Learned estimates of DFT results for known or invented materials (not calculations):

LaSn2Al3 (P6/mmm, #191) was studied in ML-r2SCAN meta-GGA, where its permittivity at 633 nm (ε2) equals 26.2.